V₄HfN in #15 by ML-r2SCAN => imaginary part of the dielectric constant due to interband transitions at 3 eV 19
Al₂Rh₃Nd in #191 by ML-r2SCAN => solar absorptance α_s (opaque) 36 %
La₂O₃ in #12, Bi replacing O by ML-r2SCAN with HSE06 band edges (remark: further charges may be stable) => trap depth E_c − E_t (+/0) 2.2 eV
C₁₅H₁₆SeN₃O₄ in #2 by ML-r2SCAN + SOC => CB spin splitting 0 meV